| Formula | Symmetry | Case | Method | Remark | Result |
|---|---|---|---|---|---|
| V3Ba5O12F | No. 176 | N incorporated on the O sublattice | ML-r2SCAN with HSE06 band edges | further charges may be stable | transition level above valence band (+1/0) 1.8 eV |
| TlGeTe2(10-1) | No. 11 | - | ML-RPBE | - | adsorption energy of H by RPBE 0.6 eV |